Rough figures, taken from calculations and perturbed at random.

Going by approximate HSE06, the VBO (GaAs − Ge) for the GaAs/Ge(001) heterointerface should be about -0.9 eV.
The Schottky barrier Φn obtained with approximate r²SCAN with HSE06 band edges for a VPd2/germanium(110) Schottky contact (remark: this method failed its lab check) is 0.91 eV.
Note on a WTeSe/germanium selenide heterobilayer: CBO (top layer − the bottom layer) with approximate r²SCAN+rVV10 with HSE06 band edges is -0.48 eV.
If you need the W_sep (unrelaxed) for a ruthenium electrode on a-HfO2 (remark: a learned potential made the glass), approximate r2SCAN gives about 1.83 J/m².
